Machine-learning estimates, not calculations

When P4/nmm ZrS(001) on I4/mmm Li2CN2(100) is calculated with ML-estimated r2SCAN+rVV10 (remark: this method failed a lab check: work of separation), the W_sep is 0.6 J m⁻². We ran ML-estimated r2SCAN+rVV10 on cubic K2O (111) with a stannite Ag2ZnSnS4 (001) overlayer and found that its W_sep is 1 J m⁻². When orthorhombic SrHfO3 (101) with a cubic NaCl (100) overlayer is calculated with ML-estimated r2SCAN+rVV10, the W_sep is 1.1 J m⁻². We ran ML-estimated r2SCAN+rVV10 on orthorhombic PtF4 (010) with a monoclinic Ta2O5 (110) overlayer and found that its W_sep is 0.8 J m⁻². We ran ML-estimated r2SCAN+rVV10 on α-Ti2Se (010) with a tetragonal NbAs (001) overlayer and found that its W_sep is 3.9 J m⁻². We ran ML-estimated r2SCAN+rVV10 on cubic ZnSe (111)A with a cubic Na2Se (111) overlayer and found that its W_sep is 0.5 J m⁻². We ran ML-estimated r2SCAN+rVV10 on RuB2 (210) (ruthenium diboride structure) with a Pb (001) overlayer (remark: this method has passed no lab check, and failed one on pairs that react) and found that its W_sep is 1.5 J m⁻². We ran ML-estimated r2SCAN+rVV10 on rhombohedral KYS2 (10-14) with a bcc V (110) overlayer (remark: this method failed a lab check: work of separation) and found that its W_sep is 1.7 J m⁻². When tetragonal CuInS2 (101) with a cubic RuAl (110) overlayer is calculated with ML-estimated r2SCAN+rVV10 (remark: this method failed a lab check: work of separation), the W_sep is 1.9 J m⁻². We ran ML-estimated r2SCAN+rVV10 on YF3 (001) (β-YF3 structure) with an Ir (001) overlayer (remark: this method failed a lab check: a work of adhesion's change between two substrates) and found that its W_sep is 0.9 J m⁻². We ran ML-estimated r2SCAN+rVV10 on P63/mmc Ru(10-11) on R-3c Zr3O(0001) and found that its W_sep is 5.7 J m⁻². When face-centered cubic Ni (111) with an orthorhombic ScGe (111) overlayer is calculated with ML-estimated r2SCAN+rVV10, the W_sep is 3.3 J m⁻². When tetragonal MnAl (201) with a β-Mo2N (100) overlayer is calculated with ML-estimated r2SCAN+rVV10, the W_sep is 3.1 J m⁻². We ran ML-estimated r2SCAN+rVV10 on Im-3m Ta(100) on C2/c Ta2O5(110) (remark: this method failed a lab check: work of separation) and found that its W_sep is 2.5 J m⁻². We ran ML-estimated r2SCAN+rVV10 on F-43m NiMnSb(100) on Fm-3m TbAs(100) and found that its W_sep is 2.6 J m⁻². We ran ML-estimated r2SCAN+rVV10 on hexagonal YCu5 (10-10) with a tetragonal CoSn2 (101) overlayer and found that its W_sep is 2.3 J m⁻².